# Values estimated by a neural network for known or invented materials (not calculations)

crystal, symmetry, case, theory, remark, result
YBi3ClO4F3(110) surface, Pmm2, from the bulk band edges, ML-r2SCAN meta-GGA, -, ionization potential 6.30 eV
amorphous Al58Zr28La14 oxide, -, -, ML-r2SCAN with HSE06's shift, a learned potential made the glass; this method failed a lab check, predicted Tauc gap 5.60 eV
MgAu(110) with a Ni2In3(0001) overlayer, -, -, ML-r2SCAN+rVV10, this method failed a lab check, work of separation 1.77 J/m²
PdGaPb(100) surface, Fmmm, -, ML-r2SCAN meta-GGA, -, adsorption energy of H by r2SCAN 0.17 eV
Li2CdSiS4(110) surface, I-4, -, "ML-BEEF-vdW, on RPBE's structures", -, adsorption energy of H by BEEF-vdW 1.04 eV
Cs3CuO3, C2/m, -, ML-r2SCAN+U, -, shear modulus 10.2 GPa
C3Re deposited on Al2O3, -, -, ML-r2SCAN meta-GGA, a learned potential made the glass; this method failed a lab check, effective work function 4.29 eV
TiAgPt2, P4/mmm, "point defect V_Ag^{0}, silver chemical potential at its upper limit", ML-r2SCAN meta-GGA, -, formation energy 0.71 eV